Machine-learning estimates

Q: What does ML-r2SCAN+rVV10 with HSE06 band edges give for I4/mmm SnF4(001) on C2/c SrSiO3(11-1)?
A: The valence band step from the substrate to the film is -3.42 eV.